Learned estimates of DFT results for known or invented materials.

With ML-r2SCAN+rVV10, we obtain for the hexagonal dihafnium sulfide (0001)/hexagonal manganese telluride (0001) interface (remark: this method failed a lab check) an ideal work of separation of 2.3 J/m^2.
With ML-r2SCAN+rVV10, we obtain for Pmc21 AlGaN2(110) [wurtzite (10-10)] on P-3m1 SrMg2N2(0001), fit 2 (remark: this method failed a lab check) an ideal work of separation of 2.0 J/m^2.
Calculations on Fddd Sc2Se3(001) on Pnma CaTiO3(001) with ML-r2SCAN+rVV10 (remark: this method failed a lab check) yield an ideal work of separation of 1.3 J/m^2.
Calculations on Pnma YCuS2(100) on P-3m1 CaMg2Bi2(01-11), fit 2 with ML-r2SCAN+rVV10 (remark: this method failed a lab check) yield an ideal work of separation of 0.5 J/m^2.
Calculations on the hexagonal SrIn₂P₂(0001)/trigonal magnesium chloride (0001) interface with ML-r2SCAN+rVV10 (remark: this method failed a lab check) yield an ideal work of separation of 0.2 J/m^2.
With ML-r2SCAN+rVV10, we obtain for the cubic YPd₃(100)/cubic barium stannate (100) interface (remark: this method failed a lab check) an ideal work of separation of 2.9 J/m^2.
With ML-r2SCAN+rVV10, we obtain for the trigonal MgAl₂C₂(0001)/monoclinic HgCdO₂(111̄) interface (remark: this method failed a lab check) an ideal work of separation of 1.6 J/m^2.
With ML-r2SCAN+rVV10, we obtain for Im-3m Na(110) on P4/mmm TiAl(101) (remark: this method failed a lab check) an ideal work of separation of 1.1 J/m^2.
Calculations on I-42d CuAlS2(110) on I4/mmm Bi2O2Se(103) with ML-r2SCAN+rVV10 (remark: this method failed a lab check) yield an ideal work of separation of 0.9 J/m^2.
With ML-r2SCAN+rVV10, we obtain for the face-centered cubic gold(100)/orthorhombic germanium selenide (001) interface, fit 2 (remark: this method failed a lab check) an ideal work of separation of 1.0 J/m^2.
Calculations on the tetragonal barium orthostannate (001)/cubic calcium sulfide (100) interface, fit 2 with ML-r2SCAN+rVV10 (remark: this method failed a lab check) yield an ideal work of separation of 0.6 J/m^2.
Calculations on the orthorhombic chrome carbide (100)/trigonal neodymium oxysulfide (0001) interface with ML-r2SCAN+rVV10 (remark: this method failed a lab check) yield an ideal work of separation of 2.1 J/m^2.
Calculations on the cubic strontium telluride (100)/orthorhombic calcium titanate (010) interface with ML-r2SCAN+rVV10 (remark: this method failed a lab check) yield an ideal work of separation of 0.8 J/m^2.
Calculations on the tetragonal CuMnAs(110)/hexagonal tungsten diselenide (0001) interface with ML-r2SCAN+rVV10 (remark: this method failed a lab check) yield an ideal work of separation of 0.5 J/m^2.
With ML-r2SCAN+rVV10, we obtain for the α-W(100)/cubic zirconium oxysulfide (100) interface (remark: this method failed a lab check) an ideal work of separation of 3.2 J/m^2.
With ML-r2SCAN+rVV10, we obtain for the orthorhombic silver thiophosphate (010)/tetragonal copper indium sulfide (103) interface, fit 2 (remark: this method failed a lab check) an ideal work of separation of 0.6 J/m^2.
Calculations on Fm-3m BaF2(110) on 4H SiC(0001)A with ML-r2SCAN+rVV10 (remark: this method failed a lab check) yield an ideal work of separation of 1.3 J/m^2.
With ML-r2SCAN+rVV10, we obtain for the rhombohedral antimony(0001)/hexagonal Sc₅Si₃(101̄0) interface (remark: this method failed a lab check) an ideal work of separation of 1.8 J/m^2.
With ML-r2SCAN+rVV10, we obtain for the cubic lanthanum monosulfide (100)/orthorhombic tungsten ditelluride (001) interface (remark: this method failed a lab check) an ideal work of separation of 1.0 J/m^2.
With ML-r2SCAN+rVV10, we obtain for the calcium ferrite-type strontium indate (001)/t-ZrO₂(001) interface (remark: this method failed a lab check) an ideal work of separation of 1.6 J/m^2.
Calculations on the orthorhombic antiperovskite Ba₃GeO(010)/cubic zinc gallate (100) interface with ML-r2SCAN+rVV10 (remark: this method failed a lab check) yield an ideal work of separation of 2.3 J/m^2.
Calculations on I4/mcm Ta5Si3(110) on R3m MoS2(0001) with ML-r2SCAN+rVV10 (remark: this method failed a lab check) yield an ideal work of separation of 1.8 J/m^2.
With ML-r2SCAN+rVV10, we obtain for the orthorhombic strontium hydride (001)/orthorhombic ruthenium diantimonide (110) interface (remark: this method failed a lab check) an ideal work of separation of 0.8 J/m^2.
With ML-r2SCAN+rVV10, we obtain for the cubic vanadium nitride (100)/monoclinic lanthanum disilicate (011) interface (remark: this method failed a lab check) an ideal work of separation of 0.7 J/m^2.
Calculations on the bct indium(101)/trigonal thulium oxysulfide (011̄1) interface with ML-r2SCAN+rVV10 (remark: this method failed a lab check) yield an ideal work of separation of 0.5 J/m^2.
Calculations on P4/mmm CoPt(001) on Fm-3m CaS(100) with ML-r2SCAN+rVV10 (remark: this method failed a lab check) yield an ideal work of separation of 1.3 J/m^2.
Calculations on the hexagonal Ba₄Ta₂O₉(101̄0)/fcc copper(111) interface with ML-r2SCAN+rVV10 (remark: this method failed a lab check) yield an ideal work of separation of 0.7 J/m^2.
Calculations on the cubic calcium sulfide (100)/tantalum nitride (101̄0) (P6̄m2) interface, fit 2 with ML-r2SCAN+rVV10 (remark: this method failed a lab check) yield an ideal work of separation of 0.5 J/m^2.
With ML-r2SCAN+rVV10, we obtain for the cubic scandium arsenide (100)/chalcopyrite copper indium telluride (001) interface (remark: this method failed a lab check) an ideal work of separation of 0.6 J/m^2.
Calculations on the hexagonal copper(II) sulfide (0001)/cubic beryllium selenide (110) interface with ML-r2SCAN+rVV10 (remark: this method failed a lab check) yield an ideal work of separation of 0.5 J/m^2.
Calculations on the tetragonal diiron boride (001)/cubic iridium(111) interface with ML-r2SCAN+rVV10 (remark: this method failed a lab check) yield an ideal work of separation of 5.8 J/m^2.
Calculations on Ibam SiS2(110) on C2/c Nb2O5(001), fit 3 with ML-r2SCAN+rVV10 (remark: this method failed a lab check) yield an ideal work of separation of 0.2 J/m^2.